Surrogate-model predictions

[surrogate r2SCAN+rVV10] InGaSb2(100) [P-4m2] [zincblende (110)]/gallium nitride (110) [F-43m]: work of separation = 1.14 J/m^2
[surrogate r2SCAN+rVV10] barium titanate (100) [P4mm]/silicon(111) [Fd-3m]: work of separation = 1.97 J/m^2
[surrogate r2SCAN+rVV10] bismuth iridate (110) [Fd-3m]/CuAl(001) [C2/m]: work of separation = 3.23 J/m^2
[surrogate r2SCAN+rVV10] Im-3m Na(110) on Fm-3m BaS(100) (remark: this method failed a lab check: work of separation): work of separation = 0.27 J/m^2
[surrogate r2SCAN+rVV10] NaErS2(10-14) [R-3m]/hafnium oxide (001) [P4_2/nmc]: work of separation = 0.76 J/m^2
[surrogate r2SCAN+rVV10] magnesium scandium sulfide (110) [Fd-3m]/magnesium silicide (110) [Fm-3m]: work of separation = 0.84 J/m^2
[surrogate r2SCAN+rVV10] ruthenium(0001) [P6_3/mmc]/RbSmSe2(0001) [R-3m] (remark: this method failed a lab check: work of separation): work of separation = 0.48 J/m^2
[surrogate r2SCAN+rVV10] tantalum ditelluride (20-1) [C2/m]/rubidium calcium fluoride (110) [Pm-3m] (remark: this method failed a lab check: work of separation): work of separation = 0.27 J/m^2
[surrogate r2SCAN+rVV10] Pd2Ge(10-10) [P-62m]/Ir4Si5(10-1) [P2_1/m]: work of separation = 3.3 J/m^2
[surrogate r2SCAN+rVV10] rhodium(100) [Fm-3m]/boron suboxide (10-11) [R-3m] (remark: this method failed a lab check: work of separation): work of separation = 3.77 J/m^2
[surrogate r2SCAN+rVV10] PrHg(110) [Pm-3m]/Pd3S(110) [Cmcm]: work of separation = 3.18 J/m^2
[surrogate r2SCAN+rVV10] Rb2PtS2(011) [Immm]/Cu3AsS4(010) [Pmn2_1]: work of separation = 0.41 J/m^2
[surrogate r2SCAN+rVV10] Co2Al9(001) [P2_1/c]/tantalum phosphide (101) [I4_1md]: work of separation = 3.23 J/m^2
[surrogate r2SCAN+rVV10] vanadium(110) [Im-3m]/carbon(110) [Fd-3m] (remark: this method failed a lab check: work of separation): work of separation = 7.25 J/m^2
[surrogate r2SCAN+rVV10] molybdenum dioxide (010) [P2_1/c]/platinum(111) [Fm-3m]: work of separation = 1.94 J/m^2
[surrogate r2SCAN+rVV10] Hf3AlN(010) [Cmcm]/Ag3Sn(001) [Pmmn]: work of separation = 3.15 J/m^2
[surrogate r2SCAN+rVV10] magnesium metavanadate (001) [C2/m]/silver oxide (110) [Pn-3m]: work of separation = 0.65 J/m^2
[surrogate r2SCAN+rVV10] R-3m RbTmO2(10-14) on Fd-3m Bi2Sn2O7(110): work of separation = 0.99 J/m^2
[surrogate r2SCAN+rVV10] HoHg(100) [Pm-3m]/chromium(100) [Im-3m]: work of separation = 2.56 J/m^2
[surrogate r2SCAN+rVV10] magnesium silicon nitride (100) [Pna2_1]/tin dioxide (100) [P4_2/mnm]: work of separation = 2.72 J/m^2
[surrogate r2SCAN+rVV10] magnesium aluminate (100) [Fd-3m]/sodium bromide (110) [Fm-3m]: work of separation = 0.83 J/m^2
[surrogate r2SCAN+rVV10] strontium zirconate (100) [Pm-3m]/aluminum arsenide (100) [F-43m]: work of separation = 1.88 J/m^2
[surrogate r2SCAN+rVV10] scandium phosphate (100)–ruthenium aluminide (110) interface (remark: this method failed a lab check: a work of adhesion's change between two substrates): work of separation = 0.68 J/m^2
[surrogate r2SCAN+rVV10] NaScO2(10-14) [R-3m]/Te2SO7(010) [Pmn2_1]: work of separation = 0.26 J/m^2
[surrogate r2SCAN+rVV10] silver(100) [Fm-3m]/Cu3VS4(100) [P-43m] (remark: this method failed a lab check: work of separation): work of separation = 1.13 J/m^2
[surrogate r2SCAN+rVV10] iridium(111) [Fm-3m]/LaPt2(110) [Fd-3m]: work of separation = 3.82 J/m^2
[surrogate r2SCAN+rVV10] titanium aluminide (101) [P4/mmm]/tetrapalladium sulfide (001) [P-42_1c]: work of separation = 4.58 J/m^2
[surrogate r2SCAN+rVV10] indium(101) [I4/mmm]/Ba2ZrS4(001) [I4/mmm] (remark: this method failed a lab check: work of separation): work of separation = 0.61 J/m^2
[surrogate r2SCAN+rVV10] Ir2Si(100) [Pnma]/ruthenium(10-11) [P6_3/mmc]: work of separation = 4.84 J/m^2
[surrogate r2SCAN+rVV10] Pm-3m UO3(110) on P4/nmm AcOBr(001): work of separation = 0.9 J/m^2
[surrogate r2SCAN+rVV10] ThGe(100) [Fm-3m]/calcium(100) [Fm-3m]: work of separation = 1.35 J/m^2
[surrogate r2SCAN+rVV10] Nb3Au(100) [Pm-3n]/chromium monoboride (010) [Cmcm]: work of separation = 4.66 J/m^2